Estimated by a model fitted to DFT

We ran estimated HSE06 on interstitial cobalt paired with a N_i interstitial in quartz-type GeO2 and found that its binding energy associated with Co_i(+1) + N_i(-1) → Co_i–N_i(0) is 2.19 eV.
We ran ML-predicted HSE06 on a Mn atom at an interstitial site beside Cl substituting for O in α-Al2O3 in R-3c and found that its binding energy with the Fermi level at the valence band's top is -1.33 eV.
When Al on Ge's site next to In on Si's site in zinc-blende SiGe in F-43m (an ordered alloy) is calculated with surrogate HSE06, the binding energy for Al_Ge(-1) + In_Si(-1) + 2 h⁺ → Al_Ge–In_Si(0) is 0.07 eV.
When a Ti_Hf substitution next to an extra, interstitial hydrogen atom in HfO2 in Pca21 is calculated with ML-predicted HSE06, the neutral-state association energy is 2.26 eV.
When S replacing a Se atom beside B on the W site in bulk 2H-WSe2 is calculated with ML-estimated HSE06, the binding energy (positive if they attract) (Fermi level at the conduction band's bottom) is -0.01 eV.
We ran estimated HSE06 on one Mo atom in place of a host In atom adjacent to an empty O lattice site in bixbyite In2O3 and found that its energy released by the reaction Mo_In(+1) + v_O(+1) → Mo_In–v_O(+2) is -0.07 eV.
When an extra, interstitial F atom beside Fe at a Ti site in rutile TiO2 is calculated with estimated HSE06, the reaction energy gain for Fe_Ti(0) + F_i(0) → Fe_Ti–F_i(0) is 0.28 eV.
We ran ML-predicted HSE06 on the first-neighbour pair formed by Ge at a site normally held by Si and Y occupying one Si site in α-quartz SiO2 and found that its stabilization energy of the pair in Ge_Si(0) + Y_Si(0) → Ge_Si–Y_Si(0) is 0.16 eV.